Predictions of a model fitted to DFT:

| Compound | Space group | System | Functional | Isotopically pure lattice thermal conductivity [W/(m K)] |
|---|---|---|---|---|
| Cl5 Cs2 Li3 | Fm-3m, cubic | T = 300 K | ML-DFT-r2SCAN | 0.78 |